LaV/a-Al2O3
functional: ML-r2SCAN meta-GGA
remark: a learned potential made the glass
ideal work of separation with unrelaxed surfaces: 2.90 J/m2

BiSnSbO6 [P-31c, trigonal], nitrogen incorporated on the oxygen sublattice
functional: ML-r²SCAN with HSE06 band edges
remark: further charges may be stable
(0/-1) level relative to the valence band maximum: 1.14 eV

TaSi2/SiGe(110) stack
functional: ML-r2SCAN meta-GGA
interfacial energy σ: 1.62 J/m2

C4H3GeI2N2 [P212121, orthorhombic]
functional: ML-r²SCAN+rVV10
CBM effective mass: 5.4 m0

Cu(001) on an α-cristobalite-type SiO2(101) substrate
functional: ML-r²SCAN+rVV10 with HSE06 band edges
n-type barrier height: 3.66 eV

Ti3Fe2In3 [P-62m]
functional: ML-r2SCAN meta-GGA
estimated energy gap: 0.00 eV

ZrMo2 on BeTe(001)
functional: ML-r²SCAN with HSE06 band edges
remark: this method failed a lab check
n-type barrier height: 1.73 eV

OsGaSiP7 [P21], (101) surface
functional: ML-r2SCAN meta-GGA
IP: 5.29 eV